Machine-learning estimates (not calculations).

We ran ML-DFT-r2SCAN on hexagonal Be5Ti27Mg2N35 [P-6m2] and found that its shear modulus is 182 GPa. When tetragonal In4PdCa5 [P4/mmm] is calculated with ML-DFT-r2SCAN, the shear modulus is 20.7 GPa. When rhombohedral Ru2Ag3V3Ti4 [R-3m] is calculated with ML-DFT-r2SCAN, the shear modulus is 59 GPa. We ran ML-DFT-r2SCAN on rhombohedral ZnSr3Rb6O10 [R3c] and found that its shear modulus is 20.9 GPa. We ran ML-DFT-r2SCAN on Pd3Ag [Pm-3m] and found that its shear modulus is 46.4 GPa. We ran ML-DFT-r2SCAN on tetragonal IrZrLa [P4/nmm] and found that its shear modulus is 19.8 GPa. We ran ML-DFT-r2SCAN on Al9Ni2PdRh12 [P4/mmm] and found that its shear modulus is 103 GPa. We ran ML-r²SCAN+rVV10 on triclinic Pt2Pd3Bi9SnSr4 [P1] and found that its shear modulus is 16.9 GPa. When rhombohedral W5Sc3P8 [R-3m] is calculated with ML-DFT-r2SCAN, the shear modulus is 104 GPa. When monoclinic Sr8Si8GeIr8 [Cm] is calculated with ML-DFT-r2SCAN, the shear modulus is 39.6 GPa. We ran ML-DFT-r2SCAN on In5BiSe [P-3m1] and found that its shear modulus is 10.8 GPa. When orthorhombic Sn2Mn5SO12 [Pnma] is calculated with ML-r²SCAN+U, the shear modulus is 47.2 GPa.